According to ML-r²SCAN, amorphous Co$_{85}$Si$_6$P$_9$ (at.%) (remark: a learned potential made the glass) has a formation energy E$_f$ of -0.03 eV/atom.

At the ML-r²SCAN level, amorphous Fe$_{54}$Co$_{28}$Zr$_{18}$ (at.%) (remark: a learned potential made the glass) shows a formation energy E$_f$ of 0.01 eV/atom.

At the ML-r²SCAN level, amorphous Co$_{55}$B$_{29}$P$_{16}$ (at.%) (remark: a learned potential made the glass) shows a formation energy E$_f$ of -0.13 eV/atom.

According to ML-r²SCAN+rVV10, amorphous In$_2$O$_3$–SnO$_2$–ZnO–TiO$_2$ (37.9 mol% In$_2$O$_3$, 34.5 mol% SnO$_2$, 17.9 mol% ZnO, 9.7 mol% TiO$_2$) (remark: a learned potential made the glass) has a formation energy E$_f$ of -1.87 eV/atom.

According to ML-r²SCAN+rVV10, amorphous Al40Y34Si21Ni5 oxynitride with 15% N (remark: a learned potential made the glass) has a formation energy E$_f$ of -3.06 eV/atom.

At the ML-r²SCAN+rVV10 level, amorphous B$_{38}$C$_4$H$_{44}$N$_{14}$ (ρ = 2.038 g/cm³) (remark: a learned potential made the glass) shows a formation energy E$_f$ of -0.22 eV/atom.

At the ML-r²SCAN level, amorphous Fe$_{86}$Ca$_9$Hf$_5$ (at.%) (remark: a learned potential made the glass) shows a formation energy E$_f$ of 0.14 eV/atom.

According to ML-r²SCAN+rVV10, amorphous Al$_8$As$_{13}$Sb$_{26}$Te$_{53}$ (at.%) (remark: a learned potential made the glass) has a formation energy E$_f$ of -0.05 eV/atom.

At the ML-r²SCAN+rVV10 level, amorphous Al$_{0.66}$Y$_{0.21}$Hf$_{0.13}$O$_{1.16}$N$_{0.27}$ (remark: a learned potential made the glass) shows a formation energy E$_f$ of -3.02 eV/atom.

According to ML-r²SCAN+rVV10, amorphous Al$_2$O$_3$–SiO$_2$–WO$_3$ (35.1 mol% Al$_2$O$_3$, 58.1 mol% SiO$_2$, 6.8 mol% WO$_3$) (remark: a learned potential made the glass) has a formation energy E$_f$ of -3.01 eV/atom.

According to ML-r²SCAN+rVV10, amorphous ZrO$_2$–Ga$_2$O$_3$–In$_2$O$_3$–Al$_2$O$_3$ (59.2 mol% ZrO$_2$, 18.3 mol% Ga$_2$O$_3$, 16.9 mol% In$_2$O$_3$, 5.6 mol% Al$_2$O$_3$) (remark: a learned potential made the glass) has a formation energy E$_f$ of -2.79 eV/atom.

According to ML-r²SCAN+rVV10, amorphous Nb$_{56}$Ge$_{38}$P$_6$ (at.%) (remark: a learned potential made the glass) has a formation energy E$_f$ of -0.33 eV/atom.

At the ML-r²SCAN+rVV10 level, amorphous Si$_{59}$P$_{28}$C$_4$H$_9$ (at.%, ρ = 2.402 g/cm³) (remark: a learned potential made the glass) shows a formation energy E$_f$ of 0.15 eV/atom.

According to ML-r²SCAN+rVV10, amorphous SnO$_2$–In$_2$O$_3$–Ga$_2$O$_3$–ZnO (83.8 mol% SnO$_2$, 7.8 mol% In$_2$O$_3$, 3.9 mol% Ga$_2$O$_3$, 4.5 mol% ZnO) (remark: a learned potential made the glass) has a formation energy E$_f$ of -1.76 eV/atom.

At the ML-r²SCAN+rVV10 level, amorphous Si37Ge22N30H11 at 2.905 g/cm³ (remark: a learned potential made the glass) shows a formation energy E$_f$ of -0.29 eV/atom.

According to ML-r²SCAN+rVV10, amorphous Ge$_4$Sb$_{11}$Se$_{85}$ (at.%) (remark: a learned potential made the glass) has a formation energy E$_f$ of 0.00 eV/atom.

At the ML-r²SCAN+rVV10 level, amorphous Ge$_{17}$Te$_{22}$Se$_{61}$ (at.%) (remark: a learned potential made the glass) shows a formation energy E$_f$ of -0.06 eV/atom.

At the ML-r²SCAN+rVV10 level, amorphous Ge$_{10}$Te$_{52}$Se$_{38}$ (at.%) (remark: a learned potential made the glass) shows a formation energy E$_f$ of 0.03 eV/atom.

According to ML-r²SCAN, amorphous Ni$_{59}$Co$_{29}$Zr$_{12}$ (at.%) (remark: a learned potential made the glass) has a formation energy E$_f$ of -0.06 eV/atom.

According to ML-r²SCAN+rVV10, amorphous Si$_{0.67}$In$_{0.33}$O$_{1.1}$N$_{0.49}$ (remark: a learned potential made the glass) has a formation energy E$_f$ of -2.00 eV/atom.

At the ML-r²SCAN+rVV10 level, amorphous B51Ba30Y19 oxynitride with 6% N (remark: a learned potential made the glass) shows a formation energy E$_f$ of -2.99 eV/atom.

At the ML-r²SCAN+rVV10 level, amorphous SiO$_2$–BaO–Al$_2$O$_3$ (63.8 mol% SiO$_2$, 29.8 mol% BaO, 6.4 mol% Al$_2$O$_3$) (remark: a learned potential made the glass) shows a formation energy E$_f$ of -3.15 eV/atom.

At the ML-r²SCAN+rVV10 level, amorphous Sn69Si15Ga13Hf3 oxide (remark: a learned potential made the glass) shows a formation energy E$_f$ of -1.98 eV/atom.

According to ML-r²SCAN+rVV10, amorphous Si$_{22}$As$_{51}$Se$_{27}$ (at.%) (remark: a learned potential made the glass) has a formation energy E$_f$ of -0.08 eV/atom.

At the ML-r²SCAN+rVV10 level, amorphous ZnO–HfO$_2$–MgO (43 mol% ZnO, 29 mol% HfO$_2$, 28 mol% MgO) (remark: a learned potential made the glass) shows a formation energy E$_f$ of -2.68 eV/atom.

According to ML-r²SCAN+rVV10, amorphous ZnO–SnO$_2$–La$_2$O$_3$ (64.4 mol% ZnO, 24.4 mol% SnO$_2$, 11.1 mol% La$_2$O$_3$) (remark: a learned potential made the glass) has a formation energy E$_f$ of -2.08 eV/atom.

At the ML-r²SCAN+rVV10 level, amorphous Al36Zn32Hf20Sn12 oxide (remark: a learned potential made the glass) shows a formation energy E$_f$ of -2.70 eV/atom.

According to ML-r²SCAN+rVV10, amorphous Ta$_2$O$_5$–TiO$_2$ (51.5 mol% Ta$_2$O$_5$, 48.5 mol% TiO$_2$) (remark: a learned potential made the glass) has a formation energy E$_f$ of -3.10 eV/atom.

According to ML-r²SCAN+rVV10, amorphous TiO$_2$–La$_2$O$_3$–GeO$_2$ (69.9 mol% TiO$_2$, 22.7 mol% La$_2$O$_3$, 7.4 mol% GeO$_2$) (remark: a learned potential made the glass) has a formation energy E$_f$ of -3.45 eV/atom.

According to ML-r²SCAN+rVV10, amorphous In$_{34}$Sn$_{12}$Se$_{54}$ (at.%) (remark: a learned potential made the glass) has a formation energy E$_f$ of -0.49 eV/atom.

According to ML-r²SCAN+rVV10, amorphous Ta74Te16Mo10 oxide (remark: a learned potential made the glass) has a formation energy E$_f$ of -2.68 eV/atom.

According to ML-r²SCAN+rVV10, amorphous Al61H28C11 at 2.103 g/cm³ (remark: a learned potential made the glass) has a formation energy E$_f$ of 0.06 eV/atom.